Estimates, from a fitted model

For each compound: ML-estimated high-frequency dielectric constant; ML-estimated static dielectric constant; ML-estimated band gap [eV]; ML-estimated volume per atom [Å³]
PdCl: 6.9 8.2 1.51 20.4
Mo1 Pb1 S3: 12.1 33.0 0.83 20.9
Dy2SrPtO5: 4.85 20.9 2.93 13.48
Cl1 I1 Mg2 N1 Rb1: 3.49 9.0 3.63 23.9
As6 Gd4 S24 Sn3: 6.4 14.6 2.00 23.9
Dy1 Rb1 Sr1 Te3: 5.7 11.2 2.31 36.9
Bi0.68Y0.32VO4: 5.2 30.8 2.59 13.62
Ni2 O4 Pb1: 5.7 12.6 1.42 11.21
HgCr1.6Al0.4S4: 8.2 14.8 1.39 19.19
Br1 Cs1 Ge1 I2 La2: 7.2 12.4 0.86 40.2
Al3 Cs3 Sb4: 7.4 11.5 1.25 37.1
Ta2NiS4.5O0.5: 19.4 30.2 0.39 18.58
Ba2GdF7: 2.34 9.6 8.57 16.28
Al2 Ga11 Na9 Sb16: 11.9 19.9 0.73 27.1
Er2 Pr4 Se11 Sr2: 7.3 18.9 1.70 26.8
Zn8P2O13: 3.13 9.5 4.68 11.60